formula, space group, system, theory, remark, result
O₆PdTiW, #84, absolute temperature 300 K, ML-r2SCAN, -, lattice thermal conductivity without isotope scattering 5.7 W/m-K
Fe₂MnS₄, #31, -, ML-r2SCAN, -, static dielectric constant ε_0 11.2
CaF₂(110)/Sn(100) interface, -, -, ML-r²SCAN+rVV10, this method failed a lab check, W_sep 0.33 J m-2
MgGeAs₂(001)/LaFeO₃(100), -, -, ML-r²SCAN+rVV10 with HSE06 band edges, -, ΔE_v (MgGeAs₂ relative to LaFeO₃) 2.22 eV
BaO-ended BaZrO₃(001)/Pb(001) interface, -, -, ML-r²SCAN+rVV10 with HSE06 band edges, -, Schottky barrier to the conduction band 2.00 eV
BaTiO3/Ba0.5Sr0.5Zr0.75Sn0.25O3 on PbSnO3(001), -, -, an ML model of a dielectric-dependent hybrid with spin–orbit coupling, this method failed a lab check, ΔE_c (Ba₀.₅Sr₀.₅Zr₀.₇₅Sn₀.₂₅O₃ relative to BaTiO₃) 2.11 eV
HfO₈Pa₂Pt, #35, -, ML-r2SCAN, -, E_form -3.21 eV per atom
Ca₄Sb₂Te, #122, "V_Ca migration, ion charge: 2, path: the easiest", ML-HSE06 on a learned potential's paths, -, diffusion barrier 0.86 eV
AgCr₂Na₂O₈, #14, -, ML-r2SCAN, -, r2SCAN-calculated ε_inf 4.39
PbScAlS4, C2/m, "neutral Al vacancy, Al-rich", ML-r2SCAN, -, defect formation enthalpy ΔH_f 5.43 eV
AsNi₂Sr(011̄8) surface, #166, -, ML-r2SCAN, -, ΔE_H* (r2SCAN) -0.78 eV
strontium thioaluminate (SrAl₂S₄), #70, "In_Al center, defect formation energy minimized over growth conditions", ML-r²SCAN with HSE06 band edges, further charges may be stable, formation energy ΔE_f with the Fermi level at the center of the bandgap 0.24 eV